ML-DFT (r2SCAN) gives Sn3TaPd2Ca2 (Cm) a longitudinal wave speed c_L of 4.05 km/s.
ML-DFT (r2SCAN) predicts that Sn6Co12Ho (R-3m) has a longitudinal wave speed c_L of 4.52 km/s.
ML-DFT (r2SCAN) predicts that CoRh3Pr2 (R-3m) has a longitudinal wave speed c_L of 4.37 km/s.
ML-DFT (r2SCAN) gives CoTiSr (P4/nmm) a longitudinal wave speed c_L of 3.48 km/s.
ML-DFT (r2SCAN) gives Ga10B2Ru3Rh15 (P4/mmm) a longitudinal wave speed c_L of 5.80 km/s.
ML-DFT (r2SCAN) predicts that MoYTaFe (P4mm) has a longitudinal wave speed c_L of 4.38 km/s.
ML-DFT (r2SCAN) predicts that RuY3Au (Cm) has a longitudinal wave speed c_L of 3.66 km/s.
ML-DFT (r2SCAN) predicts that Cu4N2O12P2 (P21/c) has a longitudinal wave speed c_L of 4.51 km/s.
ML-DFT (r2SCAN) predicts that K3NdC3O9 (Ama2) has a longitudinal wave speed c_L of 5.17 km/s.
ML-DFT (r2SCAN) gives Al2GdBaSi (Imm2) a longitudinal wave speed c_L of 4.62 km/s.
ML-DFT (r2SCAN) gives Ru3Cu2Ti (P4/mmm) a longitudinal wave speed c_L of 5.75 km/s.
ML-r²SCAN+U predicts that AsIrAuSe2S4 (P-31c) has a longitudinal wave speed c_L of 3.19 km/s.
ML-DFT (r2SCAN) gives YAl2 (P6/mmm) a longitudinal wave speed c_L of 6.68 km/s.
ML-DFT (r2SCAN) predicts that Y2Ca7Si5B2 (P21/m) has a longitudinal wave speed c_L of 6.11 km/s.
ML-DFT (r2SCAN) gives MgSr2Ir2 (Immm) a longitudinal wave speed c_L of 3.67 km/s.
ML-DFT (r2SCAN) predicts that In3YLa2Sr9O18 (R-3c) has a longitudinal wave speed c_L of 5.49 km/s.